{"formula": "MgNi2IrB", "sg": "P4/mmm", "xc": "ML-r²SCAN", "bulk over shear modulus": 2.1}
{"formula": "ZnCrSO6", "sg": "P-31c", "xc": "ML-r²SCAN+U shifted to the HSE06 gap", "Abbe number": 11}
{"formula": "C14H16O4Te", "sg": "C2/c", "xc": "ML-r²SCAN with spin–orbit coupling", "r2SCAN gap with the coupling [eV]": 3.5}
{"formula": "Cu2AuPSe4", "sg": "I-42m", "xc": "ML-r²SCAN", "vibrational free energy (600 K) [meV/atom]": -192}
{"formula": "Co4GaAs3", "sg": "C2/m", "xc": "ML-r²SCAN", "Poisson ratio": 0.26}
{"formula": "CoTeO4", "sg": "Pca21", "xc": "ML-r²SCAN", "estimated least direct gap [eV]": 0.6}
{"formula": "Ba3CuHfO6", "sg": "C2/c", "xc": "ML-HSE", "reflectance below the gap": 0.11}
{"formula": "La2ScZn", "sg": "P4/mmm", "xc": "ML-r²SCAN", "wavelength (dip in reflectance) [nm]": 566}
{"formula": "BaAu8V4", "sg": "I4/mmm", "xc": "ML-r²SCAN", "mean sound speed [km/s]": 1.8}
{"formula": "NiSnBi", "sg": "P21/c", "xc": "ML-r²SCAN", "cohesive energy with spin-orbit coupling [eV/atom]": 3.2}
{"formula": "amorphous Al54Ga18P18K10 oxide", "xc": "ML-r²SCAN+rVV10", "remark": "a learned potential made the glass", "mean bond length [Å]": 1.96}
{"formula": "Ni8Ru2Mg", "sg": "C2/m", "xc": "ML-r²SCAN", "mean field temperature [K]": 461}